Estimates, from a fitted model

For each compound: ML-estimated band gap [eV]; ML-estimated highest phonon frequency [cm-1]; ML-estimated low-frequency dielectric constant
In₂C₂.₇Sn₀.₃N₆: 3.20 2218 10.9
NaTi₂RhO₆: 1.72 775 34.9
Na₂In₂Si₀.₇Ge₀.₃Se₆: 2.55 429 9.3
In₄PbS₇: 1.80 340 33.4
Zn₂.₉Mg₀.₁N₂: 1.49 621 15.2
Cs₂Ga₃CuS₆: 2.53 419 8.2
KLaSiS₄: 3.86 538 11.0
Cs₄NiO₃: 1.89 525 10.4
Ba₂Ni(SO₃)₃: 3.98 1098 8.4
CoGeGa₄S₅: 1.92 403 12.8
Sb₂Te₀.₀₄Se₂.₉₆: 1.11 219 92
Zn₀.₈₂Hg₀.₁₈Se: 1.60 234 11.0
FeP₃: 0.37 512 23.1
ZnIn₂PbS₅: 2.19 354 25.1
Cs₂Cu₂SnS₄: 2.33 361 9.1
Y₃In₄As₃P₄: 1.04 318 17.3
YTa₀.₀₁Nb₀.₉₉O₄ (No. 13): 4.68 809 17.5
Rb₃Sb₁.₉₈Mo₀.₀₂Cl₉: 2.63 311 12.4
TeAuBr7 (P-1): 1.87 253 6.9
LaMoN₃: 1.08 845 39.7
Cd2P3I0.85Tl0.15: 1.79 399 14.5
Co₀.₂₄Sn₀.₇₆O₂: 2.65 777 13.5
Cs₄Si₃BiSe₇: 1.85 521 8.5
Cs₂Hf₀.₂₅Pt₀.₇₅F₆: 3.25 600 5.6
Cs3Al2P5Ge2S21: 3.12 648 7.3
Ba₃YbRhO₆ (No. 167): 2.12 597 16.9
Al₀.₉₃Ga₀.₀₇N (No. 186): 5.81 789 9.2
Ba₅MgAl₃Sb₄P₃: 0.90 387 16.9
Eu₄Ga₆Ni₃O₁₈: 2.78 724 13.9
Na₂ZrTeO₆: 3.64 830 23.0
CsPdIO₄ (No. 62): 1.92 772 6.7
SnP₅Se₅: 1.93 494 14.0